Approximate values: calculated results with some random noise added.

If approximate PBE0 is used for the La_Hf-Al_Hf complex in monoclinic HfO2 (P21/c, No. 14) (remark: the host may rearrange around Al_Hf–La_Hf(0)), the resulting (0/-2) thermodynamic transition level above the valence band edge is about 1.97 eV.
According to approximate r²SCAN, the (+1/0) thermodynamic transition level above the valence band edge for the point defect Vac_Ga in GaN equals -0.14 eV.
For a system consisting of Ge on Si's site next to interstitial C in 4H-SiC (P63mc), the approximate r²SCAN (+2/+1) thermodynamic transition level above the valence band edge is 0.53 eV.
Density functional theory with approximate r²SCAN puts the (+1/0) thermodynamic transition level above the valence band edge for Al on Hf's site next to Si on Hf's site in HfZrO4 (Pc, an ordered alloy) (remark: the host may rearrange around Al_Hf–Si_Hf(+1)) at about 0.06 eV.
Within approximate HSE, the (+3/+1) thermodynamic transition level above the valence band edge for C on O's site next to P on Si's site in α-quartz SiO2 (P3221) (remark: the host may rearrange around C_O–P_Si(+3); C_O–P_Si(+3) may not be converged) comes to about 1.06 eV.
Result for the point defect C_Ga in GaN, approximate r²SCAN level, (+2/+1) thermodynamic transition level above the valence band edge: -0.2 eV.
Approximate PBE0 puts the (-1/-3) thermodynamic transition level above the valence band edge for Al on Si's site next to C on O's site in alpha-quartz SiO2 (P3221) (remark: Al_Si–C_O(-1) is lower with its parts further apart; Al_Si–C_O(-3) has rearranged away from the named sites; Al_Si–C_O(-3) may not be converged) at about 6.64 eV.
Property: (0/-1) thermodynamic transition level above the valence band edge; system: the Mg_Al-Be_Al complex in AlN; approximate PBE0 value: about 1.0 eV.
The approximate r²SCAN prediction for the (+3/+1) thermodynamic transition level above the valence band edge of the N_O-F_O complex in monoclinic InGaZnO4 (P2/m, No. 10, an ordered alloy) is about 0.0 eV.
In the case of the Y_Al-Ge_Al complex in alpha-Al2O3 (R-3c, No. 167) (remark: Ge_Al–Y_Al(-3) may not be converged; some electrons of Ge_Al–Y_Al(-3) may be the host's own), the (-1/-3) thermodynamic transition level above the valence band edge from approximate HSE is about 7.8 eV.
Applied to Ca on Hf's site next to F on O's site in monoclinic HfO2 (P21/c) (remark: the host may rearrange around Ca_Hf–F_O(+1)), approximate r²SCAN gives the (+1/-1) thermodynamic transition level above the valence band edge as 0.8 eV.
The approximate r²SCAN (+1/0) thermodynamic transition level above the valence band edge for N on O's site next to a vacancy of In in InGaZnO4 (P2/m, an ordered alloy) is 1.6 eV.
Our approximate HSE estimate of the (0/-2) thermodynamic transition level above the valence band edge for the Vac_As-Be_Ga complex in GaAs (remark: the host may rearrange around Be_Ga–v_As(-2)) is about 1.24 eV.
Note that the approximate HSE (+1/0) thermodynamic transition level above the valence band edge for the Sr_Hf-Mg_Hf complex in monoclinic HfZrO4 (Pc, No. 7, an ordered alloy) (remark: the host may rearrange around Mg_Hf–Sr_Hf(+1)) is 0.3 eV.
Estimated (0/-2) thermodynamic transition level above the valence band edge for the H_i-Be_Al complex in AlN (approximate r²SCAN): 3.7 eV.
If approximate HSE is used for the Vac_O-Ca_Hf complex in m-HfO2, the resulting (0/-1) thermodynamic transition level above the valence band edge is about 4.73 eV.
The approximate r²SCAN data give the (+2/0) thermodynamic transition level above the valence band edge for the La_Al-C_O complex in corundum (Al2O3) (remark: the host may rearrange around C_O–La_Al(+2)) as 2.97 eV.
Result for a vacancy of Hf next to a vacancy of O in monoclinic HfO2 (P21/c) (remark: v_Hf–v_O(-4) may not be converged; v_Hf–v_O(-5) may not be converged; at or just beyond a band edge in HSE06), approximate r²SCAN level, (-4/-5) thermodynamic transition level above the valence band edge: about 4.52 eV.
